Calculated results with some random noise added

bixbyite In2O3, Zr on In's site next to a vacancy of In by approximate HSE06 (remark: Zr_In–v_In(+2) can rearrange into a lower defect; the host may rearrange around Zr_In–v_In(+2); the host may rearrange around Zr_In–v_In(+1)) → distance of the +2/+1 level below the conduction band 2.09 eV